To the reader: each result here is what a machine-learned model estimates the named functional would give, not a calculation or measurement. Some random noise has been added.

The entry for a layer of Al$_{3}$Sc (111) on a substrate of iridium oxide (100) (rutile structure) with H at 7.8 atoms per nm² sandwiched between them (remark: this method has passed no lab check, and failed one on pairs that react) records the estimated r²SCAN+rVV10 relaxed work of adhesion as 5.0 J/m².
For the complex binding energy (positive = bound) for neutral defects for a hydrogen–yttrium defect pair (H(O)–Y(Mg)) in MgO, the estimated HSE06 value is 2.78 eV.
The estimated HSE06 number for the binding energy (positive = bound) for neutral pair from neutral constituents of the titanium-tantalum pair (Ti_i–Ta_Ge) in α-Ge is 1.1 eV.
The estimated HSE06 binding energy E$_{b}$ (neutral pair from neutral constituents, isolated defects minus complex) for arsenic replacing germanium next to an interstitial hafnium atom in zincblende Si$_{0.5}$Ge$_{0.5}$ (alloy in an ordered configuration) is about 0.2 eV.
Estimated relaxed work of adhesion for the gold (111)/potassium chloride (001) (rock salt structure) interface with 6.0e14 Cl atoms per square centimetre (remark: not checked against measurements) (estimated r²SCAN): about 0.1 J/m².
Estimated minimum segregation energy (interface minus semiconductor interior, at the most favourable site) for an extra Mn atom between lattice sites at the silicon (111) face beneath a layer of strontium (remark: an idealized interface) (estimated r²SCAN): about -0.8 eV.
Applied to strontium on the gallium site neighboring an interstitial palladium atom (Sr_Ga–Pd_i) in GaSb, estimated HSE06 gives the E_bind (energy released on pairing) for neutral defects as 1.5 eV.
With exchange and correlation described by estimated r²SCAN, the relaxed work of separation (impurity left on the energetically preferred surface) for a layer of osmium (0001) on a substrate of B-terminated scandium diboride (0001) (aluminium diboride structure) with F at a coverage of 3/4 ML sandwiched between them (remark: not checked against measurements) is about 0.2 J/m².
With exchange and correlation described by estimated r²SCAN, the relaxed interfacial work of separation for Al-terminated Ti$_{2}$AlN (0001) (211 MAX structure) covered first with Cl at 2.0 atoms per nm² and then with Cu$_{3}$Au (111) (remark: not checked against measurements) is 1.6 J/m².
Estimated r²SCAN+rVV10 | the interface between palladium (111) and zirconia (210) (polar orthorhombic hafnia structure) containing Mg at 1/3 monolayer coverage (remark: this method failed a lab check: a work of adhesion's change between two substrates) | work of separation (relaxed separated slabs minus the joined interface, per unit area, with the impurity on its preferred side) | 2.30 J/m²
Checked the estimated HSE06 Eb (neutral pair from neutral constituents, positive means attraction) for a defect pair of an interstitial hafnium atom and an interstitial manganese atom in diamond-cubic Ge and got 1.6 eV.
The estimated r²SCAN+rVV10 relaxed separation work (lower of the values for leaving the impurity on the film or on the substrate) for a layer of strontium (001) on a substrate of lanthanum scandate (100) (orthorhombic perovskite structure) with 12.4 atoms/nm² of B sandwiched between them (remark: this method failed a lab check: a work of adhesion's change between two substrates) is 0.8 J/m².
When the tin–hafnium complex (Sn(Si)–Hf(i)) in 4H-carborundum is treated with estimated HSE06, the pairing energy (neutral pair from neutral constituents, isolated defects minus complex) is 1.1 eV.
With the estimated r²SCAN functional, the minimum segregation energy (interface minus semiconductor interior, at the most favourable site) for the Li interstitial where dimolybdenum carbide meets SiGe (001) (remark: an idealized interface) works out to -1.1 eV.
Our estimated r²SCAN estimate of the interfacial segregation energy for N at an interstitial site located at the silicon (111)/erbium monosulfide boundary (remark: an idealized interface) is -1.6 eV.
The entry for the complex formed by a titanium-on-cerium substitution and a vacancy on the cerium sublattice (Ti$_{Ce}$–V$_{Ce}$) in ceria (CeO$_{2}$) records the estimated HSE06 pairing energy (neutral defects, energy cost of separating the pair) as 2.07 eV.
The estimated HSE06 prediction for the complex binding energy (energy cost of separating the pair) for neutral defects of Br on Si's site next to O on Si's site in diamond cubic Si (Fd-3m) is 2.7 eV.
